## La3ONS2 (C2), (010) surface, from the bulk band edges
ML-HSE06 results
ionization energy: 4.5 eV

## GaP1−xSbx (x = 0.5)/Si1−xGex (x = 0.34375) heterojunction grown on MgS0.9375Se0.0625(110)
ML-HSE06 with spin–orbit coupling results
remark: this method failed a lab check
ΔEc (second layer relative to the first layer): -0.3 eV

## Au3Fe8Al9La12 (221) surface (Pmma)
ML-r²SCAN results
work function: 3.1 eV

## InSc3Bi4O16 (P2)
ML-r²SCAN results
shear modulus: 67 GPa